ML-r2SCAN predicts that a-Al-Si-Ti-O (cation ratio Al:Si:Ti = 55:33:12) (remark: a learned potential made the glass) has a formation energy of -3.05 eV/atom.
ML-r2SCAN+D3 predicts that amorphous Ga16Se66As18 (remark: a learned potential made the glass) has a formation energy of -0.20 eV/atom.
ML-r2SCAN+D3 predicts that amorphous As36Ge64 (remark: a learned potential made the glass) has a formation energy of -0.07 eV/atom.
ML-r2SCAN predicts that a-(Ga0.91Sc0.09)2O3 (remark: a learned potential made the glass) has a formation energy of -2.35 eV/atom.
ML-r2SCAN predicts that amorphous Si85Y15 oxynitride with 18% N (remark: a learned potential made the glass) has a formation energy of -2.64 eV/atom.
ML-r2SCAN gives amorphous Ti53Si47 oxide (remark: a learned potential made the glass) a formation energy of -2.94 eV/atom.
ML-r2SCAN gives a-Si-Ta-Mg-Ti-O (cation ratio Si:Ta:Mg:Ti = 41:41:13:5) (remark: a learned potential made the glass) a formation energy of -2.94 eV/atom.
ML-r2SCAN predicts that a-La27.1Ga15.9O41.6N15.4 (remark: a learned potential made the glass) has a formation energy of -2.47 eV/atom.
ML-r2SCAN+D3 predicts that amorphous silicon-arsenic-tellurium (14 at.% Si, 8 at.% As and 78 at.% Te) (remark: a learned potential made the glass) has a formation energy of 0.08 eV/atom.
ML-r2SCAN gives a-Si30.7Sr8.1O44.7N16.5 (remark: a learned potential made the glass) a formation energy of -2.45 eV/atom.
ML-r2SCAN gives a-Ta14.3Sr10.2Si7.2Al6O47.9N14.3 (remark: a learned potential made the glass) a formation energy of -2.63 eV/atom.
ML-r2SCAN gives amorphous Al43Y37Si12Ta8 oxide (remark: a learned potential made the glass) a formation energy of -3.36 eV/atom.
ML-r2SCAN+D3 gives amorphous S24Se76 (remark: a learned potential made the glass) a formation energy of 0.07 eV/atom.
ML-r2SCAN predicts that a-La19.6Si18.1O56.1N6.2 (remark: a learned potential made the glass) has a formation energy of -3.19 eV/atom.
ML-r2SCAN gives a-Si33.6Ta2.1O47.5N16.7 (remark: a learned potential made the glass) a formation energy of -2.32 eV/atom.
ML-r2SCAN+D3 gives amorphous germanium-silicon-tellurium-selenium (7 at.% Ge, 5 at.% Si, 64 at.% Te and 24 at.% Se) (remark: a learned potential made the glass) a formation energy of 0.02 eV/atom.